# Surrogate-model predictions for materials that may not exist (not simulated directly)

melt-quenched amorphous Sb0.41Se0.33Ba0.26 was studied in ML-r2SCAN+rVV10 (remark: a learned potential made the glass), where its density equals 5.47 g/cm³.

amorphous Si66Y29Fe5 oxynitride with 50% N was studied in ML-r2SCAN+rVV10 (remark: a learned potential made the glass), where its density equals 3.74 g/cm³.

Within ML-r2SCAN+rVV10, melt-quenched amorphous Hf0.57Si0.43Ox (remark: a learned potential made the glass) is found to have a density of 6.16 g/cm³.

Within ML-r2SCAN, a-W0.52P0.23Ir0.16Ga0.09 (remark: a learned potential made the glass) is found to have a density of 15.14 g/cm³.

melt-quenched amorphous Sn0.58Nb0.25Hf0.17O2.12 was studied in ML-r2SCAN+rVV10 (remark: a learned potential made the glass), where its density equals 6.50 g/cm³.

Within ML-r2SCAN+rVV10, melt-quenched amorphous Zr0.44Al0.22Ti0.2Ta0.14O1.96 (remark: a learned potential made the glass) is found to have a density of 5.25 g/cm³.

a-Co0.58B0.25Zr0.17 was studied in ML-r2SCAN (remark: a learned potential made the glass), where its density equals 7.75 g/cm³.

melt-quenched amorphous germanium silicon aluminum oxynitride (Si/(Ge+Si+Al) = 0.35, Al/(Ge+Si+Al) = 0.16, N/(N+O) = 0.5) was studied in ML-r2SCAN+rVV10 (remark: a learned potential made the glass), where its density equals 3.76 g/cm³.

amorphous Si61Cd39 oxynitride with 55% N was studied in ML-r2SCAN+rVV10 (remark: a learned potential made the glass), where its density equals 4.28 g/cm³.

amorphous Si0.51Ca0.31Ge0.18Ox was studied in ML-r2SCAN+rVV10 (remark: a learned potential made the glass), where its density equals 2.96 g/cm³.

amorphous As5Se91S4 was studied in ML-r2SCAN+rVV10 (remark: a learned potential made the glass), where its density equals 4.12 g/cm³.

melt-quenched amorphous Ti0.49Al0.37Ta0.14O1.89 was studied in ML-r2SCAN+rVV10 (remark: a learned potential made the glass), where its density equals 4.47 g/cm³.

Within ML-r2SCAN+rVV10, melt-quenched amorphous Al0.77Ta0.16Ti0.07O1.7 (remark: a learned potential made the glass) is found to have a density of 4.39 g/cm³.

Within ML-r2SCAN+rVV10, melt-quenched amorphous Bi0.51Sr0.49O1.25 (remark: a learned potential made the glass) is found to have a density of 6.45 g/cm³.

Within ML-r2SCAN+rVV10, melt-quenched amorphous zirconium aluminum hafnium oxynitride (Al/(Zr+Al+Hf) = 0.34, Hf/(Zr+Al+Hf) = 0.27, N/(N+O) = 0.1) (remark: a learned potential made the glass) is found to have a density of 6.11 g/cm³.

Within ML-r2SCAN+rVV10, melt-quenched amorphous SnGaInOx (Sn:Ga:In = 49:35:16) (remark: a learned potential made the glass) is found to have a density of 6.29 g/cm³.